Within ML-r2SCAN, Th2AuCa (Amm2, orthorhombic) is found to have an energy of formation of -0.3 eV/atom.
Within ML-HSE06, on the structure from r2SCAN+U, CoWTa2O8 (C2/c, monoclinic) is found to have an electronic permittivity of 5.3.
Within ML-r2SCAN+U, Cs2UI2Br4 (I4/mmm) is found to have an estimated band gap of 1.7 eV.
Within ML-r2SCAN with HSE06's shift, germanium tin aluminum oxide glass (Ge0.44Sn0.38Al0.18O1.91) (remark: a learned potential made the glass; this method failed a lab check) is found to have an estimated Tauc gap of 3.2 eV.
the ZrGe2/GaSb(100) interface was studied in ML-r2SCAN, where its interface energy equals 0.5 J/m².
Within ML-r2SCAN+rVV10, Mg4ZnSe5 (R3m) (remark: without LO-TO splitting) is found to have a top optical phonon of 334 cm-1.
Within ML-r2SCAN+U, Tl2GeSnBr6 (P1, triclinic) is found to have a hole mass of 0.7 m_e.
Within ML-r2SCAN, Sc3CoFe2Sn3 (P-62m, hexagonal) is found to have a shear modulus of 51 GPa.
NaLiC12 (11-22) (P6/mmm, hexagonal) was studied in ML-r2SCAN, where its surface energy equals 1.4 J/m2.
Sr3Ca9Cd6Cu2O20 (Immm, orthorhombic) was studied in ML-r2SCAN and r2SCAN+rVV10, where its static permittivity equals 18.
orthorhombic perovskite-structured YAlO3(010) covered by Ru(0001) was studied in ML-r2SCAN+rVV10 (remark: this method failed a lab check), where its work of separation equals 2.2 J/m².
Within ML-r2SCAN+rVV10, double-layer CuC3SnH4Te (remark: this method failed a lab check) is found to have a work of separation of 0.30 J/m².
an a-Nb0.9Er0.1O1.75N0.44/4H-SiC stack was studied in ML-r2SCAN with hybrid band edges (remark: a learned potential made the glass; this method failed a lab check; 4f levels left out), where its electron barrier equals -0.6 eV.
the MgF2(101) [P4_2/mnm]/SiO2(10-10) [P3_221] interface, coincidence cell 2 was studied in ML-r2SCAN+rVV10 (remark: this method failed a lab check), where its work of separation equals 2.6 J/m².
NaMn3Cl8 (C2/m, monoclinic) was studied in ML-HSE06, where its estimated band gap equals 0.1 eV.
C8H8BrNO (P-1, triclinic) was studied in ML-r2SCAN+rVV10, where its hole mass equals 6 m_e.
Within ML-r2SCAN, the Zr2Si/BP(001) interface is found to have an interface energy of 0.9 J/m².
Ba-P glass (41 at.% P, balance Ba) was studied in ML-r2SCAN (remark: a learned potential made the glass), where its static dielectric constant equals 18.
Cu4Be3 (10-14) (R-3m, rhombohedral) was studied in ML-r2SCAN+rVV10, where its work function equals 4.7 eV.
GdTiV3O8 (C2, monoclinic) was studied in ML-HSE06, on the structure from r2SCAN+U, where its electronic permittivity equals 4.7.
Within ML-r2SCAN, Sn2NiWO6 (Pnma, orthorhombic) (remark: without LO-TO splitting) is found to have a top optical phonon of 869 cm-1.
Within ML-r2SCAN, Pr2O2S (01-11) (P-3m1, trigonal) (remark: 4f levels left out) is found to have an ionization energy of 5.2 eV.
an a-Si0.6Zr0.4O1.71P0.19/4H-SiC stack was studied in ML-r2SCAN with hybrid band edges (remark: a learned potential made the glass; this method failed a lab check), where its electron barrier equals 1.9 eV.
Ge on As's site in BaZn2As2 (P21/c) (in the growth that favours it most) was studied in ML-r2SCAN+rVV10 with HSE06 band edges (remark: further charges may be stable), where its formation energy with Fermi level in mid gap equals 0.5 eV.
double-layer NbS3 was studied in ML-r2SCAN+rVV10 (remark: this method failed a lab check), where its work of separation equals 0.34 J/m².
Within ML-r2SCAN+rVV10, the KGa3(112) [I-4m2]/W(100) [Im-3m] interface, coincidence cell 2 (remark: this method failed a lab check) is found to have a work of separation of 3.1 J/m².
Y solute in Cu at 550 K was studied in ML-r2SCAN, where its free energy of segregation to grain boundaries equals -1.4 eV.
lanthanum niobium gallium titanium oxide glass (La0.54Nb0.33Ga0.1Ti0.03O1.845) was studied in ML-r2SCAN (remark: a learned potential made the glass), where its static dielectric constant equals 22.
monolayer MoSi2N4 in contact with HfN(100) was studied in ML-r2SCAN+rVV10, where its unrelaxed work of separation equals 0.8 J/m².
Within ML-r2SCAN, clinopyroxene NaScGe2O6 (remark: without LO-TO splitting) is found to have a top optical phonon of 900 cm-1.
yttrium zirconium strontium oxide glass (Y0.66Zr0.17Sr0.17O1.5) was studied in ML-r2SCAN+rVV10 (remark: a learned potential made the glass), where its density equals 5.0 g/cm³.
Within ML-r2SCAN and r2SCAN+rVV10, C20H14SSe (P-6) is found to have a static permittivity of 3.9.